Machine-learning estimates, not calculations

| Compound | Theory | Remark | Work of separation [J/m²] |
|---|---|---|---|
| Cmcm NbB(010) on I4/mcm V5Si3(100) | ML-predicted r2SCAN+rVV10 | - | 6.2 |
| Ir2Si(001)/ZrSiO4(110) | ML-predicted r2SCAN+rVV10 | this method failed a lab check: work of separation | 0.9 |
| hexagonal Co(0001)/Ba2ZnO3(001) | ML-predicted r2SCAN+rVV10 | this method failed a lab check: work of separation | 1.2 |
| Hf2S(10-10)/MgF2(110) | ML-predicted r2SCAN+rVV10 | this method failed a lab check: work of separation | 0.5 |
| TiN(100)/SrCaGe(100) | ML-predicted r2SCAN+rVV10 | this method failed a lab check: work of separation | 0.7 |
| BaNbO3(100)/Cs(100) | ML-predicted r2SCAN+rVV10 | - | 0.4 |
| Nb3S4(11-20)/ZrRu(100) | ML-predicted r2SCAN+rVV10 | - | 2.5 |
| YP(100)/PbF4(001) | ML-predicted r2SCAN+rVV10 | this method failed a lab check: work of separation | 3 |
| ZrN(100)/AgInO2(01-12) | ML-predicted r2SCAN+rVV10 | this method failed a lab check: work of separation | 2.7 |
| TbAs(100)/CoPt(101) | ML-predicted r2SCAN+rVV10 | - | 2.4 |
| P63/mmc Ta2AlC(0001) on Cccm SrGa2Te4(010) | ML-predicted r2SCAN+rVV10 | this method failed a lab check: work of separation | 1.4 |
| NbFeSb(110)/PbS(110) | ML-predicted r2SCAN+rVV10 | - | 2.1 |